Crystal & Symmetry & Method & Poisson's ratio \\
\hline
Zn$_{2}$BaGe$_{2}$ & I4/mmm & ML-r2SCAN & 0.237 \\
Hf13ZnH11Cl2O5 & C2/c & ML-r²SCAN+rVV10 & 0.304 \\
Pt$_{12}$Ni$_{2}$GaZn & Fmmm & ML-r2SCAN & 0.355 \\
EuHAs4O12 & P-1 & ML-r2SCAN & 0.247 \\
ErVO4 & I41/a & ML-r2SCAN & 0.319 \\
GaBa$_{3}$La$_{2}$ & Pmm2 & ML-r2SCAN & 0.263 \\
Pd$_{9}$In$_{4}$Al$_{6}$S$_{2}$ & Fm-3 & ML-r2SCAN & 0.338 \\
TlSn & Pm-3m & ML-r2SCAN & 0.434 \\
GeMg & P6$_{3}$/mmc & ML-r2SCAN & 0.311 \\
Sc$_{9}$MnAg$_{3}$Sb$_{12}$Rh$_{7}$ & R-3m & ML-r2SCAN & 0.320 \\
Li2IrGe3 & Im-3m & ML-r2SCAN & 0.278 \\
Co6RhPt & C2/m & ML-r2SCAN & 0.315 \\
NiRhIr2 & I-4m2 & ML-r2SCAN & 0.271 \\
tetragonal Ga4ZnMnTi2 & P4/mmm & ML-r2SCAN & 0.230 \\
SnP$_{2}$Se$_{3}$S$_{3}$ & R3 & ML-r²SCAN+rVV10 & 0.226 \\
ZnCu$_{2}$GeTe$_{4}$ & I-42m & ML-r2SCAN & 0.300 \\